Surrogate-model predictions

* rhombohedral RbYS<sub>2</sub>(10-14) deposited on rhombohedral RbNdS<sub>2</sub>(10-14): surrogate r2SCAN+rVV10 work of separation W<sub>sep</sub> 0.97 J/m²
* orthorhombic CaNb<sub>2</sub>O<sub>4</sub>(100) deposited on cubic CdSe(100): surrogate r2SCAN+rVV10 work of separation W<sub>sep</sub> 0.88 J/m²
* orthorhombic Ag<sub>3</sub>Sn(100) deposited on tetragonal Hf<sub>2</sub>Si(211): surrogate r2SCAN+rVV10 work of separation W<sub>sep</sub> 2.57 J/m²
* hexagonal Ru(0001) deposited on monoclinic Ba<sub>2</sub>Bi<sub>2</sub>O<sub>5</sub>(011): surrogate r2SCAN+rVV10 (remark: this method failed a lab check: work of separation) work of separation W<sub>sep</sub> 1.3 J/m²
* P6/mmm YCo5(10-10) on Fm-3m TiC(100): surrogate r2SCAN+rVV10 work of separation W<sub>sep</sub> 3.18 J/m²
* hexagonal Ti<sub>5</sub>Si<sub>3</sub>(0001) deposited on rhombohedral Bi<sub>2</sub>Se<sub>3</sub>(0001): surrogate r2SCAN+rVV10 (remark: this method failed a lab check: work of separation) work of separation W<sub>sep</sub> 2.55 J/m²
* monoclinic BiSe<sub>2</sub>(10-1) deposited on cubic GaAs(111)A: surrogate r2SCAN+rVV10 work of separation W<sub>sep</sub> 1.11 J/m²
* rhombohedral LaCuO<sub>3</sub>(01-12) deposited on bcc W(110): surrogate r2SCAN+rVV10 work of separation W<sub>sep</sub> 5.94 J/m²
* fcc Pd(111) deposited on rhombohedral RbHoS<sub>2</sub>(0001): surrogate r2SCAN+rVV10 (remark: this method failed a lab check: work of separation) work of separation W<sub>sep</sub> 0.46 J/m²
* cubic AcH<sub>2</sub>(111) deposited on cubic Ir(111): surrogate r2SCAN+rVV10 work of separation W<sub>sep</sub> 3.39 J/m²
* hexagonal HfB<sub>2</sub>(11-20) deposited on CsCl-type NdCd(100): surrogate r2SCAN+rVV10 work of separation W<sub>sep</sub> 3.49 J/m²
* P-62m TaN(10-11) on I4/mmm Ca4Sb2O(001): surrogate r2SCAN+rVV10 (remark: this method failed a lab check: work of separation) work of separation W<sub>sep</sub> 1.4 J/m²